Output of a DFT surrogate (not simulated directly)

a-Al2O3 with a Ta3W overlayer; ML-r2SCAN (remark: a learned potential made the glass; this method failed a lab check); effective work function of the metal on the dielectric 3.9 eV
a-Al2O3 with a MgTi overlayer; ML-r2SCAN (remark: a learned potential made the glass; this method failed a lab check); effective work function of the metal on the dielectric 3.4 eV
a-ZrO2 with a crystalline Ti3MoC4 overlayer, with 2 O/nm² at the interface; ML-r2SCAN (remark: a learned potential made the glass; this method failed a lab check); effective work function of the metal on the dielectric 3.8 eV
a-HfO2 with a TiZr overlayer, with 4.5 O/nm² at the interface; ML-r2SCAN (remark: a learned potential made the glass; this method failed a lab check); effective work function of the metal on the dielectric 3.6 eV
a-SiO2 with a Co3Mo overlayer; ML-r2SCAN (remark: a learned potential made the glass; this method failed a lab check); effective work function of the metal on the dielectric 4.2 eV
a-HfO2 with a largely disordered Ca3Mo overlayer; ML-r2SCAN (remark: a learned potential made the glass; this method failed a lab check); effective work function of the metal on the dielectric 3.3 eV
a-Al2O3 with an In3Ba overlayer; ML-r2SCAN (remark: a learned potential made the glass; this method failed a lab check); effective work function of the metal on the dielectric 3.3 eV
a-Al2O3 with a W3Nb overlayer, with 4.5 O/nm² at the interface; ML-r2SCAN (remark: a learned potential made the glass; this method failed a lab check); effective work function of the metal on the dielectric 4.4 eV
Ni3Mn on amorphous ZrO2; ML-r2SCAN (remark: a learned potential made the glass; this method failed a lab check); effective work function of the metal on the dielectric 4.3 eV
a-Al2O3 with a crystalline Ti3AlN4 overlayer; ML-r2SCAN (remark: a learned potential made the glass; this method failed a lab check); effective work function of the metal on the dielectric 3.3 eV
crystalline LuWN2 on amorphous ZrO2; ML-r2SCAN (remark: a learned potential made the glass; this method failed a lab check); effective work function of the metal on the dielectric 3.9 eV
crystalline MoC on amorphous HfSiO4; ML-r2SCAN (remark: a learned potential made the glass; this method failed a lab check); effective work function of the metal on the dielectric 4.5 eV